Estimates for ideal, clean interfaces

Crystal & Theory & Remark & Result \\
\hline
P4/mmm MnGa(001) on Cmcm LaRh(111) & ML-estimated r2SCAN+rVV10 & - & separation work 2.7 J/m^2 \\
titanium monoboride (101)/germanium (110) interface & ML-estimated r2SCAN+rVV10 & this method failed a lab check: work of separation & separation work 3.34 J/m^2 \\
lanthanum oxyorthosilicate (100) with an iron (110) overlayer & ML-estimated r2SCAN+rVV10 & this method failed a lab check: a work of adhesion's change between two substrates & ideal work of separation (W_sep) 1.2 J/m^2 \\
tin (100)/osmium diantimonide (110) interface & ML-estimated r2SCAN+rVV10 & this method failed a lab check: work of separation & separation work 0.87 J/m^2 \\
Ni5Ge3 (100)/Pd13Te3 (100) interface & ML-estimated r2SCAN+rVV10 & - & separation work 3.4 J/m^2 \\
holmium (0001)/MgPd (110) interface & ML-estimated r2SCAN+rVV10 & - & separation work 2.58 J/m^2 \\
Pm-3m RuAl(110) on Pnma LaLuO3(100) & ML-estimated r2SCAN+rVV10 & this method failed a lab check: work of separation & separation work 1.74 J/m^2 \\
TiTc (111)/TmTl (110) interface & ML-estimated r2SCAN+rVV10 & - & separation work 3.14 J/m^2 \\
VRh3 (100)/Ba3TiS5 (001) interface & ML-estimated r2SCAN+rVV10 & this method failed a lab check: work of separation & separation work 1.51 J/m^2 \\
trinickel boride (010)/nickel subsulfide (01-12) interface & ML-estimated r2SCAN+rVV10 & - & separation work 3.88 J/m^2 \\
VTc (100)/fcc cobalt (110) interface & ML-estimated r2SCAN+rVV10 & - & separation work 4.87 J/m^2 \\
molybdenum digermanide (001)/aluminum arsenide (110) interface & ML-estimated r2SCAN+rVV10 & this method failed a lab check: work of separation & separation work 1.69 J/m^2 \\
titanium silicon carbide (0001)/cubic germanium telluride (100) interface & ML-estimated r2SCAN+rVV10 & this method failed a lab check: work of separation & separation work 3.26 J/m^2 \\
Fm-3m Cu(100) on F-43m GaP(111)A & ML-estimated r2SCAN+rVV10 & this method failed a lab check: work of separation & separation work 1.94 J/m^2 \\
cubic lanthanum (100)/TiGa3 (101) interface & ML-estimated r2SCAN+rVV10 & - & separation work 2.74 J/m^2 \\
Nb5Te4 (110)/Hf2Te (001) interface & ML-estimated r2SCAN+rVV10 & - & separation work 1.29 J/m^2 \\